Machine-learning estimates (not simulated directly)

amorphous Ge15Te63S22 was studied in ML-r2SCAN+rVV10 (remark: a learned potential made the glass), where its dens. equals 4.88 g/cm3.